Cu3W on amorphous HfO2 | ML-r2SCAN (remark: a learned potential made the glass) | work per unit area to separate the interface without relaxation: 1.4 J/m²